formula & space group & method & formation energy per atom [eV/atom] \\
\hline
Sc3SnH4S2 & P3m1, trigonal & ML-DFT (PBEsol) & -1.04 \\
HoMoBrN6O13 & C2/m & ML-r2SCAN+rVV10 & -0.86 \\
Li6CoOF6 & C2/m, monoclinic & ML-r2SCAN+U+rVV10 & -2.86 \\
Mg3Si2Bi3 & Pm, monoclinic & ML-r2SCAN+rVV10 & -0.01 \\